ML-DFT-r2SCAN predicts that the (11-24) surface of TaMo3C6 in P63/mcm has a surface energy γ of 2.80 J/m².